| crystal | method | remark | result |
|---|---|---|---|
| Ba0.5Pb0.5Hf0.25Ti0.75O3–LaScO3 heterointerface, coherently strained to (001)-oriented NdGaO3 | an ML model of a dielectric-dependent hybrid with spin–orbit coupling | this method failed a lab check | VBO (Ba0.5Pb0.5Hf0.25Ti0.75O3 − LaScO3) 0.7 eV |
| β-Ga1.75Al0.25O3–β-Al0.75In0.5Ga0.75O3 heterointerface, coherently strained to (−201)-oriented β-Al0.5In0.25Ga1.25O3 | an ML model of a dielectric-dependent hybrid with spin–orbit coupling | this method failed a lab check | VBO (β-Al0.25Ga1.75O3 − β-Al0.75In0.5Ga0.75O3) -0.3 eV |
| CaHfO3–BaSnO3 heterointerface, coherently strained to (001)-oriented La0.5Bi0.5In0.5Y0.5O3 | an ML model of a dielectric-dependent hybrid with spin–orbit coupling | this method failed a lab check | VBO (CaHfO3 − BaSnO3) 0.2 eV |
| La0.5Bi0.5Al0.5Sc0.5O3–Ca0.5Sr0.5TiO3 heterointerface, coherently strained to (001)-oriented SrTiO3 | an ML model of a dielectric-dependent hybrid with spin–orbit coupling | this method failed a lab check | VBO (La0.5Bi0.5Al0.5Sc0.5O3 − Sr0.5Ca0.5TiO3) 0.6 eV |
| BaTi0.5Zr0.5O3–SrSnO3 heterointerface, coherently strained to (001)-oriented Y0.5Bi0.5ScO3 | an ML model of a dielectric-dependent hybrid with spin–orbit coupling | this method failed a lab check | VBO (BaZr0.5Ti0.5O3 − SrSnO3) 0.6 eV |
| PbHfO3–KNbO3 heterointerface, coherently strained to (001)-oriented PbSnO3 | an ML model of a dielectric-dependent hybrid with spin–orbit coupling | this method failed a lab check | VBO (PbHfO3 − KNbO3) 0.6 eV |
| β-AlGaO3/β-AlIn0.25Ga0.75O3 on β-Ga2O3(−201) | an ML model of a dielectric-dependent hybrid with spin–orbit coupling | this method failed a lab check | VBO (β-AlGaO3 − β-AlIn0.25Ga0.75O3) -0.1 eV |
| Ba0.5Sr0.5Sn0.25Ti0.75O3–Ba0.5Pb0.5Sn0.5Ti0.5O3 heterointerface, coherently strained to (001)-oriented GdScO3 | an ML model of a dielectric-dependent hybrid with spin–orbit coupling | this method failed a lab check | VBO (Ba0.5Sr0.5Sn0.25Ti0.75O3 − Ba0.5Pb0.5Sn0.5Ti0.5O3) -0.4 eV |